Estimates for ideal, clean interfaces

surrogate r²SCAN+rVV10 predicts that Pm-3m PaIr3(100) on R-3m PtCoO2(01-12) has a work of separation W_sep of 3.29 J/m2.
surrogate r²SCAN+rVV10 predicts that the Im-3m Nb(110)/Pnma Ca3AsN(100) interface (remark: this method failed a lab check: work of separation) has a work of separation W_sep of 1.48 J/m2.
surrogate r²SCAN+rVV10 predicts that the P-31c Ti6O(0001)/P63/mmc AlTi4N3(0001) interface has a work of separation W_sep of 4.8 J/m2.
surrogate r²SCAN+rVV10 predicts that the Pnma MoGe2(100)/F-43m ZnTe(100) interface (remark: this method failed a lab check: work of separation) has a work of separation W_sep of 0.97 J/m2.
surrogate r²SCAN+rVV10 gives R-3m NaInS2(10-14) on P31c Si3N4(10-10) a work of separation W_sep of 1.27 J/m2.
surrogate r²SCAN+rVV10 gives the Ibam Ti6Ge5(010)/Pmmn RuB2(110) interface a work of separation W_sep of 3.51 J/m2.
surrogate r²SCAN+rVV10 predicts that a film of Os(0001) on TiSi-terminated Mn5Si3-structured Ti5Si3(10−11) (remark: this method has passed no lab check, and failed one on pairs that react) has a work of separation W_sep of 4.23 J/m2.
surrogate r²SCAN+rVV10 gives Im-3m Li(100) on Fm-3m CaTe(100) (remark: this method failed a lab check: work of separation) a work of separation W_sep of 0.55 J/m2.
surrogate r²SCAN+rVV10 gives the Pm-3m YAg(100)/P-62m TaN(10-11) interface a work of separation W_sep of 3.18 J/m2.
surrogate r²SCAN+rVV10 predicts that the Fm-3m NdTe(100)/I23 Bi12SiO20(100) interface (remark: this method failed a lab check: work of separation) has a work of separation W_sep of 1.51 J/m2.
surrogate r²SCAN+rVV10 gives a film of Pd(001) on CrB-structured YSi(010) (remark: this method has passed no lab check, and failed one on pairs that react) a work of separation W_sep of 3.74 J/m2.
surrogate r²SCAN+rVV10 gives the P-3m1 ZrTe2(0001)/P21/c BaO2H2(001) interface (remark: this method failed a lab check: work of separation) a work of separation W_sep of 0.35 J/m2.